Estimates from a network trained on simulations for materials that may not exist.

compound & space group & case & method & remark & result \\
\hline
amorphous Ga0.78Mg0.22O1.39 & - & - & an ML model of a learned potential & - & ρ_mass 4.02 g cm⁻³ \\
K2CdGeS4 & P63mc & - & ML-HSEsol & - & static εr 8.4 \\
La3TiSi2Br3O9 & P1 & - & ML-HSE06 hybrid DFT & - & estimated band gap Eg 3.95 eV \\
In0.4375Al0.5625As0.5625P0.4375/AlAs heterojunction, strained to AlAs (001) & - & - & ML-HSE06 + spin-orbit coupling & this method failed a lab check & CBO (second layer relative to the first layer) -0.09 eV \\
Ag3In8Ga & C2 & (131) surface plane & ML-DFT (PBEsol) & - & γ_surf 0.62 J/m2 \\
Tl3RhF6 & P-1 & - & ML-r²SCAN+rVV10, averaged at 300 K & - & average hole effective mass 6.5 m_0 \\
P4_2/mnm MoO2(101) grown on I-42d CuInS2(101) & - & - & ML-r²SCAN+rVV10 & this method failed a lab check & interface separation energy 1.10 J/m2 \\
Sr5P3 & P6_3/mcm & (10-10) surface plane & ML-r²SCAN+rVV10 & - & WF 2.59 eV \\
amorphous Zn66Hf28Sn6 oxide & - & - & ML-r²SCAN+rVV10 & a learned potential made the glass & mass density ρm 7.04 g cm⁻³ \\
BaCaScNbGe3Te3 & Pbam & - & ML-r2SCAN meta-GGA & - & heat of formation -1.06 eV/atom \\
amorphous LaTaYOxNy (La:Ta:Y = 52:29:19, O:N = 75:25) & - & - & ML-r²SCAN+rVV10 & a learned potential made the glass & mass density ρm 6.81 g cm⁻³ \\
YbIr3B2 & P6/mmm & interchange of one Yb atom and one Ir atom, charge: 0 & ML-r2SCAN meta-GGA & - & formation energy of a close antisite pair 4.32 eV \\
single-layer MoSi2N4 on an Ag(111) electrode & - & - & ML-r²SCAN+rVV10 & - & energy per unit area to separate the interface into unrelaxed slabs 0.45 J/m2 \\
Ag4HfO6 & R-3c & vacancy-mediated oxygen self-diffusion, ion charge: -2, path: the easiest & ML-r²SCAN on a learned potential's paths & - & migration energy ΔEm 0.66 eV \\
ordered YHf0.5Ti0.5O3 & P-62m & - & ML-r²SCAN+U & - & B0 177 GPa \\
ordered Sr0.5Ca0.5ZnSi2Pt2 & I-4 & - & ML-r2SCAN meta-GGA & - & B0 120 GPa \\
ordered Tl2SiTe2.5Se0.5 & P2_1 & - & ML-r²SCAN+rVV10 & - & shear modulus G 8.1 GPa \\
CdBe2Te3 & P4_2/mnm & (101) surface plane & ML-r²SCAN+rVV10 & - & ionization potential (IP) 5.57 eV \\
amorphous Hf75N16Si9 oxide & - & - & ML-r2SCAN meta-GGA & a learned potential made the glass & static dielectric constant 16.5 \\
PbTiReO6 & P312 & - & ML-HSE06 hybrid DFT & - & estimated band gap Eg 1.70 eV \\
ZrCuGa & P6_3/mmc & (0001) surface plane & ML-r2SCAN meta-GGA & - & WF 2.77 eV \\
Ni2Ti7B15 & P2_1/m & neutral missing boron atom (V_B), B-rich regime & ML-r2SCAN meta-GGA & - & defect formation enthalpy ΔHf 1.28 eV \\
InSn2WI3O13 & R-3 & - & ML-r²SCAN+rVV10 & - & hole effective mass mh* 3.7 m_0 \\
Ba in W at 850 K & - & - & ML-r2SCAN meta-GGA & - & intergranular segregation free energy -3.06 eV \\
C2/m NbAs2(001) grown on Pmc2_1 InGaN2(010) [wurtzite (10-10)] & - & - & ML-r²SCAN+rVV10 & this method failed a lab check & interface separation energy 2.49 J/m2 \\
Ho2AgPt & P4/mmm & - & ML-r2SCAN meta-GGA & - & shear modulus G 32.7 GPa \\
Ir & Fm-3m & dilute Al solute & ML-r2SCAN meta-GGA & - & heat of solution with respect to the pure elemental solute -1.69 eV \\
Ta5Ti4Rh15 & I4 & - & ML-r2SCAN meta-GGA & - & heat of formation -0.71 eV/atom \\
InPd5Rh7 & Imm2 & - & ML-r2SCAN meta-GGA & - & heat of formation -0.02 eV/atom \\
single-layer SnSe2 on a Bi(01-12) electrode & - & - & ML-r²SCAN+rVV10 with HSE06 band edges & this method failed a lab check & Schottky barrier to the conduction band 0.12 eV \\
P-31m BaSb2O6(10-12) covered by Cmce P(010) & - & - & ML-r²SCAN+rVV10 with HSE06 band edges & - & VBO (film relative to the substrate) 3.92 eV \\
antimony & Fm-3m & isolated Se solute atom & ML-r2SCAN meta-GGA & - & heat of solution with respect to the pure elemental solute -0.14 eV \\